Estimates, from a fitted model

Product: NaDy3BiCl3O5
ML-estimated E_g: 3.56 electron volts
Product: K2Ba3(P2O7)2
ML-estimated E_g: 7.22 electron volts
Product: CuIn0.93Al0.07S2 (I-42d)
ML-estimated E_g: 1.73 electron volts